Surrogate-model predictions

ML-predicted r2SCAN+rVV10 predicts that cubic Ar (111) covered by tetragonal MoO2 (100) (remark: this method failed a lab check: work of separation) has a work of separation (WoS) of 0.15 J/m2.
ML-predicted r2SCAN+rVV10 gives rhombohedral SrCN2 (01-12) covered by tetragonal TaP (001) (remark: this method failed a lab check: work of separation) a work of separation (WoS) of 1.58 J/m2.
ML-predicted r2SCAN+rVV10 gives orthorhombic Ca2Ge (100) covered by rocksaline MgMoN2 (0001) a work of separation (WoS) of 2.21 J/m2.
ML-predicted r2SCAN+rVV10 predicts that palmierite-type Ba3P2O8 (0001) covered by MAX-phase Zr2InN (0001) (remark: this method failed a lab check: work of separation) has a work of separation (WoS) of 0.45 J/m2.
ML-predicted r2SCAN+rVV10 predicts that P4/nmm NdSF(001) on Pa-3 MgSe2(100) has a work of separation (WoS) of 0.6 J/m2.
ML-predicted r2SCAN+rVV10 gives Rh(001) on LaScO3(010) (orthorhombic perovskite structure) (remark: this method failed a lab check: a work of adhesion's change between two substrates) an interfacial cleavage energy of 1.69 J/m2.
ML-predicted r2SCAN+rVV10 predicts that tetragonal CuGaS2 (101) covered by monoclinic As2Te3 (201) has a work of separation (WoS) of 0.31 J/m2.
ML-predicted r2SCAN+rVV10 gives C2/c Cu6Sn5(001) on I41md NbP(101) a work of separation (WoS) of 2.5 J/m2.
ML-predicted r2SCAN+rVV10 gives cubic SrTe (100) covered by tetragonal TiGa3 (001) (remark: this method failed a lab check: work of separation) a work of separation (WoS) of 0.75 J/m2.
ML-predicted r2SCAN+rVV10 gives cubic LaSe (100) covered by bcc Na (100) a work of separation (WoS) of 0.47 J/m2.
ML-predicted r2SCAN+rVV10 predicts that D88 Ti5Si3 (0001) covered by B2 ErMg (100) has a work of separation (WoS) of 2.85 J/m2.
ML-predicted r2SCAN+rVV10 gives L10 NbIr (100) covered by tetragonal TiGa3 (001) a work of separation (WoS) of 4.36 J/m2.
ML-predicted r2SCAN+rVV10 gives P63/mmc Cd(0001) on P63/mmc MoSe2(0001) (remark: this method failed a lab check: work of separation) a work of separation (WoS) of 0.48 J/m2.
ML-predicted r2SCAN+rVV10 gives the N-terminated δ-MoN-structured MoN (11−20)/Pt (111) interface (remark: this method has passed no lab check, and failed one on pairs that react) an interfacial cleavage energy of 1.94 J/m2.
ML-predicted r2SCAN+rVV10 gives Cmcm YGe3(010) on I-4 ZnAl2Se4(100) (remark: this method failed a lab check: work of separation) a work of separation (WoS) of 1.38 J/m2.
ML-predicted r2SCAN+rVV10 predicts that Pm-3m ZrIr3(111) on P63/mmc Cr2AlC(0001) has a work of separation (WoS) of 6.07 J/m2.
ML-predicted r2SCAN+rVV10 gives hexagonal LaBr3 (10-10) covered by tetragonal MnIr (101) (remark: this method failed a lab check: work of separation) a work of separation (WoS) of 0.65 J/m2.
ML-predicted r2SCAN+rVV10 predicts that CsCl-type SmRh (110) covered by tetragonal Ti5Se4 (100) has a work of separation (WoS) of 1.8 J/m2.
ML-predicted r2SCAN+rVV10 gives rhombohedral KDyS2 (0001) covered by hexagonal TaSi2 (10-11) (remark: this method failed a lab check: work of separation) a work of separation (WoS) of 0.38 J/m2.
ML-predicted r2SCAN+rVV10 gives P63/mmc AgAlO2(10-10) on I-4 ZnGa2Te4(100) a work of separation (WoS) of 0.54 J/m2.
ML-predicted r2SCAN+rVV10 gives Im-3m Ta(100) on I4/mmm Ba2ZrS4(001) (remark: this method failed a lab check: work of separation) a work of separation (WoS) of 1.45 J/m2.
ML-predicted r2SCAN+rVV10 predicts that cubic C (110) covered by cubic Rb2SnCl6 (111) has a work of separation (WoS) of 0.3 J/m2.
ML-predicted r2SCAN+rVV10 gives tetragonal GeO2 (100) covered by tetragonal SrGa4 (101) (remark: this method failed a lab check: work of separation) a work of separation (WoS) of 1.14 J/m2.
ML-predicted r2SCAN+rVV10 predicts that SiO2 (100) (I-42d) covered by orthorhombic SrHfO3 (001) has a work of separation (WoS) of 2.17 J/m2.
ML-predicted r2SCAN+rVV10 gives trigonal PtSe2 (0001) covered by cubic HfC (100) a work of separation (WoS) of 0.86 J/m2.
ML-predicted r2SCAN+rVV10 predicts that trigonal SrMg2N2 (10-11) covered by hexagonal CdSe (11-20) has a work of separation (WoS) of 0.5 J/m2.
ML-predicted r2SCAN+rVV10 gives the TaN (001) (rock salt type)/Zr (0001) interface (remark: this method has passed no lab check, and failed one on pairs that react) an interfacial cleavage energy of 3.26 J/m2.
ML-predicted r2SCAN+rVV10 predicts that cubic CaTe (100) covered by tetragonal HfO2 (001) has a work of separation (WoS) of 0.62 J/m2.
ML-predicted r2SCAN+rVV10 predicts that P4/mmm TiAlN2(001) [rock salt (100)] on Fm-3m GeTe(110) (remark: this method failed a lab check: work of separation) has a work of separation (WoS) of 1.39 J/m2.
ML-predicted r2SCAN+rVV10 gives SiC (111)B (F-43m) covered by rhombohedral B6As (01-12) a work of separation (WoS) of 4.69 J/m2.
ML-predicted r2SCAN+rVV10 gives Pm-3m FeNi3(111) on R-3m Bi4Se3(0001) a work of separation (WoS) of 1.65 J/m2.
ML-predicted r2SCAN+rVV10 predicts that orthorhombic SrSnO3 (010) covered by cubic ScS (100) (remark: this method failed a lab check: work of separation) has a work of separation (WoS) of 2.52 J/m2.